These calculated values have been blurred a little, so none is exact

{"formula": "4H-SiC", "case": "substitutional Ti on the Si site as a nearest neighbour of Cl at a site normally held by C", "xc": "approximate HSE06", "CBM-referenced depth of ε(+1/0) [eV]": 0.91}
{"formula": "wurtzite GaN", "sg": "P63mc", "case": "nearest-neighbor pair of a F_i interstitial and a Be_Ga substitution", "xc": "approximate HSE06", "remark": "Be_Ga–F_i can rearrange into a lower defect", "distance of the -1/-2 level below the conduction band [eV]": 1.44}